We used a machine-learned model to estimate what the named method would give for every value below; these are not calculations or measurements. Some random noise has been added.

For a complex of one vacancy and one S and two Se on adjoining lattice sites in Si (remark: all defects neutral), the cumulative binding energy at the surrogate HSE06 level of theory is about 8.2 eV.
Surrogate HSE06 predicts the interstitial-to-cluster binding energy for interstitial Cu attached to a vacancy with two B on neighbouring lattice sites in silicon (remark: all defects neutral) to be 3.4 eV.
For an extra B atom between lattice sites added to a dopant-vacancy complex of composition In4V in Si, the interstitial detachment energy (cost of moving the added interstitial far from the cluster, all species neutral) at the surrogate HSE06 level of theory is 1.73 eV.
The value we adopt for the surrogate HSE06 pair binding energy (energy of the isolated neutral defects minus that of the neutral pair) of a defect pair in Si with substitutional B next to the S_i defect is 0.9 eV.
If you need the binding energy (drop in energy from two distant neutral defects to one neutral pair) for Sn on the Si sublattice and N at a site normally held by Si side by side in Si (Fd-3m), surrogate HSE06 gives 0.64 eV.
Checked the surrogate HSE06 binding energy for the 1NN complex of a single Sc atom replacing Si with a single Li atom replacing Ge in SiGe, ordered as zinc blende (the real alloy is random) (remark: all defects neutral) and got 3.1 eV.
System: one Zn atom in an interstitial position added to a dopant-vacancy complex of composition BiV in Si (Fd-3m); functional: surrogate HSE06; attachment energy (one extra neutral interstitial joining a neutral cluster, positive if bound): 4.2 eV.
In the surrogate HSE06 description of one Zn atom in an interstitial position attached to the vacancy-dopant cluster As3V in Ge (remark: all defects neutral), the stepwise interstitial binding energy is 3.97 eV.
